A fitted model's guesses (not simulated directly).

formula, space group, method, remark, result
Ti5Al2C3(0001) (R-3m)/Cs2Se(111) (Fm-3m), -, ML-r2SCAN+rVV10 with HSE06 band edges, this method failed a lab check, Schottky barrier height for electrons 0.8 eV
TaSe3(10-1) (P21/m)/CuI(110) (F-43m) stack, -, ML-r2SCAN+rVV10, this method failed a lab check, work of separation W_sep 0.2 J m⁻²
non-crystalline Ga17Ge33As27Se23, -, ML-r2SCAN+rVV10, a learned potential made the glass, elastic modulus 51 GPa
(1 1 2)-oriented orthorhombic intermetallic SrPdAu4 surface, #63, ML-RPBE, -, work function φ 3.9 eV
triclinic Y2Zr7N10 (yttrium zirconium nitride), #2, ML-DFT-r2SCAN, -, estimated bandgap 0.0 eV
Al(111) in contact with Hf-terminated orthorhombic perovskite-structured SrHfO3(010), -, ML-r2SCAN+rVV10 with HSE06 band edges, -, Schottky barrier height for electrons 1.7 eV
Pt2MgCu, P21, ML-r2SCAN+rVV10, -, estimated bandgap 0.0 eV
orthorhombic In1 Mg1 N1 O1, #29, ML-DFT-r2SCAN, -, high-frequency dielectric constant ε_∞ 4.9